Surrogate-model predictions

| crystal | functional | remark | work of separation [J/m²] |
|---|---|---|---|
| α-W(100) on tetragonal KN3(001) | ML-estimated r2SCAN+rVV10 | this method failed a lab check: work of separation | 2.1 |
| cubic TiN(100) on orthorhombic SrGd2O4(100) | ML-estimated r2SCAN+rVV10 | this method failed a lab check: work of separation | 0.7 |
| R-3m AgScO2(11-20) on P63mc GaN(10-10) | ML-estimated r2SCAN+rVV10 | - | 2.2 |
| tetragonal Fe2B(001) on rhombohedral RbNdSe2(0001) | ML-estimated r2SCAN+rVV10 | this method failed a lab check: work of separation | 0.4 |
| Al3Sc(111)/Ta2Si(112) interface | ML-estimated r2SCAN+rVV10 | this method has passed no lab check, and failed one on pairs that react | 3.2 |
| tetragonal K2PdCl4(100) on cubic ZnSe(111)A | ML-estimated r2SCAN+rVV10 | - | 0.3 |
| pyrochlore Bi2Ru2O7(110) on tetragonal AlInP2(100) [zincblende (110)] | ML-estimated r2SCAN+rVV10 | this method failed a lab check: work of separation | 1.8 |
| cubic AuZn(100) on tetragonal HfH2(112) | ML-estimated r2SCAN+rVV10 | - | 2.6 |
| Na(110)/Nb2C(01−11) interface | ML-estimated r2SCAN+rVV10 | this method has passed no lab check, and failed one on pairs that react | 1.2 |
| L12 ThRh3(111) on tetragonal Sr2Nb5O9(001) | ML-estimated r2SCAN+rVV10 | - | 1.9 |
| Im-3m W(110) on Fm-3m KF(100) | ML-estimated r2SCAN+rVV10 | this method failed a lab check: work of separation | 0.4 |
| L12 NbRh3(100) on cubic BaO(100) | ML-estimated r2SCAN+rVV10 | this method failed a lab check: work of separation | 2.4 |
| face-centered cubic Ag(100) on tetragonal Cu2ZnGeS4(001) | ML-estimated r2SCAN+rVV10 | this method failed a lab check: work of separation | 0.9 |
| hexagonal NbN(10-12) on tetragonal Ba3In2O6(001) | ML-estimated r2SCAN+rVV10 | this method failed a lab check: work of separation | 2.4 |
| cubic MgPd(111) on MAX-phase V2GaC(0001) | ML-estimated r2SCAN+rVV10 | - | 3.6 |
| Pnma YCuS2(100) on Fm-3m LaN(100) | ML-estimated r2SCAN+rVV10 | - | 0.7 |
| hcp Lu(10-11) on PuBr3-type DyCl3(001) | ML-estimated r2SCAN+rVV10 | this method failed a lab check: work of separation | 1.8 |
| cubic CoSi(111) on rhombohedral Ti8C5(0001) | ML-estimated r2SCAN+rVV10 | - | 5 |
| hexagonal AuSn(10-11) on cubic CsAu(110) | ML-estimated r2SCAN+rVV10 | this method failed a lab check: work of separation | 0.9 |
| CuAu(101)/Al-terminated Ti2AlN(0001) interface | ML-estimated r2SCAN+rVV10 | this method has passed no lab check, and failed one on pairs that react | 3.1 |
| Sr(001)/BaO(001) interface | ML-estimated r2SCAN+rVV10 | this method failed a lab check: a work of adhesion's change between two substrates | 0.6 |
| cubic Co2MnSi(111) on tetragonal TaAs(001) | ML-estimated r2SCAN+rVV10 | - | 5 |
| cubic Ag2O(100) on trigonal La2O3(0001) | ML-estimated r2SCAN+rVV10 | - | 1 |
| rhombohedral Zr3O(10-11) on ilmenite-type CaSnO3(10-14) | ML-estimated r2SCAN+rVV10 | this method failed a lab check: work of separation | 3.2 |
| rhombohedral Ni3C(11-23) on tetragonal Nb3Si2(100) | ML-estimated r2SCAN+rVV10 | - | 4.6 |
| CuPd(110)/Sr-terminated SrHfO3(010) interface | ML-estimated r2SCAN+rVV10 | this method failed a lab check: a work of adhesion's change between two substrates | 1.1 |
| P6422 TaSi2(0001) on P-3m1 MgO2H2(0001) | ML-estimated r2SCAN+rVV10 | this method failed a lab check: work of separation | 0.5 |
| hexagonal MoC(11-20) on palmierite-type Ba3P2O8(0001) | ML-estimated r2SCAN+rVV10 | this method failed a lab check: work of separation | 1.1 |
| α-Pt2Si(112) on tetragonal InGaSb2(100) [zincblende (110)] | ML-estimated r2SCAN+rVV10 | this method failed a lab check: work of separation | 1.6 |
| cubic YIr2(111) on pyrite-type RuTe2(111) | ML-estimated r2SCAN+rVV10 | this method failed a lab check: work of separation | 2.9 |
| Cu3Au(111)/B-terminated TiB2(0001) interface | ML-estimated r2SCAN+rVV10 | this method has passed no lab check, and failed one on pairs that react | 3.6 |
| Ti(0001)/MoSi2(101) interface | ML-estimated r2SCAN+rVV10 | this method has passed no lab check, and failed one on pairs that react | 4.5 |